# ML estimates for known or invented materials (not simulated directly)

We ran ML-r2SCAN meta-GGA on cadmium chloride hydroxide (P-3m1) and found that its hole effective mass m_h* is 2.21 mₑ. When LiCa2ICl4 (P-1) is calculated with ML-r²SCAN+rVV10, the hole effective mass m_h* is 2.56 mₑ. When GaNbF6 (R-3) is calculated with ML-r2SCAN meta-GGA, the hole effective mass m_h* is 1.47 mₑ. We ran ML-HSE06 with spin-orbit coupling where it matters, averaged at 300 K, over all directions on zinc-blende aluminum antimonide (carriers: holes) and found that its avg. m_h* at the HSE06 level is 0.38 mₑ. When Li₃MoO₄ (I-42m) is calculated with ML-r²SCAN+rVV10, the hole effective mass m_h* is 7.2 mₑ. When La8Mn7In2IO32 (Cmmm) is calculated with ML-r2SCAN meta-GGA, the hole effective mass m_h* is 5.3 mₑ. We ran ML-r²SCAN+U on Cs3CrF6 (Fm-3m) and found that its hole effective mass m_h* is 43 mₑ. We ran ML-r²SCAN+rVV10 on Cs2KSr2Br7 (I4/mmm) and found that its hole effective mass m_h* is 4.2 mₑ. When NaZnAlF₆ (P-31c) is calculated with ML-r2SCAN meta-GGA, the hole effective mass m_h* is 22.5 mₑ. When MgHfS₃ (C2/m) is calculated with ML-r2SCAN meta-GGA, the hole effective mass m_h* is 0.88 mₑ. When CaHfWO₆ (P-31c) is calculated with ML-r2SCAN meta-GGA, the hole effective mass m_h* is 3.9 mₑ. We ran ML-r2SCAN meta-GGA on Er₃Mg₂VB₄S₁₄ (Cc) and found that its hole effective mass m_h* is 10.1 mₑ. We ran ML-r2SCAN meta-GGA on Pr2MgPdO6 (P21/c) and found that its hole effective mass m_h* is 3.10 mₑ. When K₂₆Pr₂C₂₂SeO₁₉ (I4₁/a) is calculated with ML-r²SCAN+rVV10, the hole effective mass m_h* is 15.9 mₑ. When Cu₂ZnIn₂S₅ (C222₁) is calculated with ML-r2SCAN meta-GGA, the hole effective mass m_h* is 1.03 mₑ. When ZnCO3·5H2O (P1) is calculated with ML-r²SCAN+rVV10, the hole effective mass m_h* is 12.3 mₑ. When BaMgB₂O₅ (C2) is calculated with ML-r2SCAN meta-GGA, the hole effective mass m_h* is 4.4 mₑ. We ran ML-r²SCAN+rVV10 on HgGaCl₃ (P2₁) and found that its hole effective mass m_h* is 1.84 mₑ. When Ag₂MgSiS₄ (Pc) is calculated with ML-r²SCAN+rVV10, the hole effective mass m_h* is 1.98 mₑ. When Ti2Tl4InGaTe4S8 (P21/c) is calculated with ML-r²SCAN+rVV10, the hole effective mass m_h* is 1.14 mₑ. We ran ML-r²SCAN+rVV10 on C₁₄H₁₅FO₃S (P-1) and found that its hole effective mass m_h* is 11.5 mₑ. We ran ML-r²SCAN+rVV10 on RbSbS₂ (R-3m) and found that its hole effective mass m_h* is 1.27 mₑ. When W4PCl11 (P-3m1) is calculated with ML-r²SCAN+U+rVV10, the hole effective mass m_h* is 7.6 mₑ. When Na₂GeS₃ (P-1) is calculated with ML-r²SCAN+rVV10, the hole effective mass m_h* is 2.20 mₑ. We ran ML-r2SCAN meta-GGA on Sr₄N₂IF (R-3c) and found that its hole effective mass m_h* is 13.8 mₑ. We ran ML-r²SCAN, averaged at 300 K, over all directions on Cs₂Ag₆Pd₃N₄O₉ (C2/c) and found that its mean hole effective mass m_h* is 3.00 mₑ. We ran ML-r2SCAN meta-GGA on Hg₂LaNbO₆ (P2₁/c) and found that its hole effective mass m_h* is 3.23 mₑ. We ran ML-r2SCAN meta-GGA on YTaCu2F12 (R-3) and found that its hole effective mass m_h* is 31.2 mₑ. We ran ML-r²SCAN, averaged at 300 K, over all directions on calcium metaplumbate (Pnma) and found that its mean hole effective mass m_h* is 1.77 mₑ. We ran ML-r²SCAN+U+rVV10 on C12F18Ba3N4O18 (P-1) and found that its hole effective mass m_h* is 29.8 mₑ. When C₈H₈Mg₂N₁₆ (P-4) is calculated with ML-r²SCAN+rVV10, the hole effective mass m_h* is 9.5 mₑ. We ran ML-r²SCAN+U on NaV₃Ga₄W₂O₁₇ (I-4m2) and found that its hole effective mass m_h* is 9.5 mₑ.